# Neural-network predictions for real and hypothetical materials

ML-DFT-r2SCAN predicts that KMg₄(PO₄)₃ (011) [Pnnm] has an ionization potential of 6.12 eV.